Values estimated by a neural network for known or invented materials

ML-r²SCAN run on tetragonal CaPdAgSn₂ (I-4m2) finished: interband ε2 (1.5 eV) = 9.9